ML-DFT (r2SCAN) gives Ni3Fe on amorphous HfO2 (remark: a learned potential made the glass; this method failed a lab check) an effective work function (EWF) of 4.27 eV. ML-DFT (r2SCAN) gives CsNb2O4(PO4) (C2/m) an electron effective mass m* of 1.78 m0. ML-r2SCAN+rVV10 predicts that amorphous 53SiO2–40ZrO2–7TiO2 (mol%) (remark: a learned potential made the glass) has an energy of formation from the elements of -3.23 eV atom⁻¹. ML-DFT (r2SCAN) predicts that Ba4In10Fe6Pt15Au9 (P1) has a predicted energy gap of 0.00 eV.